A fitted model's guesses for real and hypothetical materials.

With ML-r2SCAN+rVV10, we obtain for monoclinic hafnium triselenide (001) covered by monoclinic gallium oxide (100) (remark: this method failed a lab check) a work of separation per unit area of 0.35 J m⁻².
With ML-r2SCAN+rVV10, we obtain for Fm-3m Ag(110) on R-3m NaLuS2(10-14) (remark: this method failed a lab check) a work of separation per unit area of 0.85 J m⁻².
Calculations on tetragonal strontium orthotitanate (001) covered by CsCl-type NdZn(111), coincidence cell 2 with ML-r2SCAN+rVV10 (remark: this method failed a lab check) yield a work of separation per unit area of 1.42 J m⁻².
With ML-r2SCAN+rVV10, we obtain for I-42d ZnSnP2(100) on I4/mmm CaO2(001) (remark: this method failed a lab check) a work of separation per unit area of 1.25 J m⁻².
With ML-r2SCAN+rVV10, we obtain for orthorhombic tantalum(V) nitride (110) covered by cubic calcium oxide (100) (remark: this method failed a lab check) a work of separation per unit area of 1.19 J m⁻².
Calculations on trigonal CaMg2As2(0001) covered by fluorite-type nickel disilicide (111) with ML-r2SCAN+rVV10 (remark: this method failed a lab check) yield a work of separation per unit area of 1.09 J m⁻².
With ML-r2SCAN+rVV10, we obtain for orthorhombic niobium monoboride (010) covered by tetragonal lanthanum oxychloride (001), coincidence cell 2 (remark: this method failed a lab check) a work of separation per unit area of 1.19 J m⁻².
With ML-r2SCAN+rVV10, we obtain for trirutile magnesium tantalate (101) covered by hexagonal tungsten mononitride (10-10) (remark: this method failed a lab check) a work of separation per unit area of 1.22 J m⁻².
Calculations on cubic lithium chloride (100) covered by NaTl-type LiGa(110) with ML-r2SCAN+rVV10 (remark: this method failed a lab check) yield a work of separation per unit area of 0.30 J m⁻².
With ML-r2SCAN+rVV10, we obtain for hexagonal lanthanum(0001) covered by tetragonal iron trigallide (001) (remark: this method failed a lab check) a work of separation per unit area of 2.91 J m⁻².
With ML-r2SCAN+rVV10, we obtain for hexagonal lanthanum(0001) covered by cubic rubidium auride (100) (remark: this method failed a lab check) a work of separation per unit area of 1.81 J m⁻².
With ML-r2SCAN+rVV10, we obtain for tetragonal copper indium diselenide (110) covered by chalcopyrite silver indium telluride (001) (remark: this method failed a lab check) a work of separation per unit area of 0.50 J m⁻².
With ML-r2SCAN+rVV10, we obtain for perovskite yttrium scandate (100) covered by orthorhombic HfGeTe4(010) (remark: this method failed a lab check) a work of separation per unit area of 0.38 J m⁻².
Calculations on double perovskite tricalcium tungstate (001) covered by orthorhombic iridium monosilicide (011) with ML-r2SCAN+rVV10 (remark: this method failed a lab check) yield a work of separation per unit area of 1.89 J m⁻².
Calculations on cubic cadmium fluoride (111) covered by B2 ErMg(110) with ML-r2SCAN+rVV10 (remark: this method failed a lab check) yield a work of separation per unit area of 3.08 J m⁻².
Calculations on tetragonal germanium dioxide (110) covered by hexagonal ZrNi3(0001) with ML-r2SCAN+rVV10 (remark: this method failed a lab check) yield a work of separation per unit area of 2.09 J m⁻².
Calculations on I4/mmm In(001) on R-3m Tl2O(0001) with ML-r2SCAN+rVV10 (remark: this method failed a lab check) yield a work of separation per unit area of 0.45 J m⁻².
Calculations on antifluorite sodium oxide (110) covered by MAX-phase Ti2AlN(10-10) with ML-r2SCAN+rVV10 (remark: this method failed a lab check) yield a work of separation per unit area of 1.29 J m⁻².
With ML-r2SCAN+rVV10, we obtain for monoclinic tantalum triselenide (10-1) covered by hexagonal silicon nitride (10-10) (remark: this method failed a lab check) a work of separation per unit area of 0.62 J m⁻².
With ML-r2SCAN+rVV10, we obtain for I41/amd ScPO4(110) on R-3 NaBiO3(0001) (remark: this method failed a lab check) a work of separation per unit area of 0.28 J m⁻².
With ML-r2SCAN+rVV10, we obtain for Fd-3m La2Hf2O7(110) on P2/c InTaO4(110), fit 2 (remark: this method failed a lab check) a work of separation per unit area of 1.52 J m⁻².
With ML-r2SCAN+rVV10, we obtain for hexagonal Ru7B3(0001) covered by tetragonal BST50(110) [perovskite (100)] (remark: this method failed a lab check) a work of separation per unit area of 2.48 J m⁻².
Calculations on P63/mmc MnTe(0001) on Fd-3m Pd13Te3(111) with ML-r2SCAN+rVV10 (remark: this method failed a lab check) yield a work of separation per unit area of 2.05 J m⁻².
Calculations on Cmcm SrSn(010) on Pm-3m ErMg(110) with ML-r2SCAN+rVV10 (remark: this method failed a lab check) yield a work of separation per unit area of 1.09 J m⁻².
Calculations on P63/m AcCl3(10-10) on Fm-3m SnF3(100) with ML-r2SCAN+rVV10 (remark: this method failed a lab check) yield a work of separation per unit area of 0.44 J m⁻².
Calculations on P6422 TaSi2(10-10) on I4/mmm TiAl3(001) with ML-r2SCAN+rVV10 (remark: this method failed a lab check) yield a work of separation per unit area of 3.78 J m⁻².
With ML-r2SCAN+rVV10, we obtain for Fdd2 Sr3As4(010) on Cmcm ZrSi2(010) (remark: this method failed a lab check) a work of separation per unit area of 1.56 J m⁻².
Calculations on LiN(011) [Immm] covered by body-centered tetragonal indium(110), coincidence cell 4 with ML-r2SCAN+rVV10 (remark: this method failed a lab check) yield a work of separation per unit area of 0.58 J m⁻².
With ML-r2SCAN+rVV10, we obtain for cubic lithium chloride (100) covered by orthorhombic titanium digermanide (010), coincidence cell 2 (remark: this method failed a lab check) a work of separation per unit area of 0.25 J m⁻².
Calculations on tetragonal lanthanum oxybromide (001) covered by monoclinic zirconium trisulfide (001) with ML-r2SCAN+rVV10 (remark: this method failed a lab check) yield a work of separation per unit area of 0.25 J m⁻².
Calculations on hcp lutetium(0001) covered by tetragonal Zr2Ni(101) with ML-r2SCAN+rVV10 (remark: this method failed a lab check) yield a work of separation per unit area of 3.14 J m⁻².
With ML-r2SCAN+rVV10, we obtain for kesterite CZTS(100) covered by α2-Ti3Al(0001) (remark: this method failed a lab check) a work of separation per unit area of 3.08 J m⁻².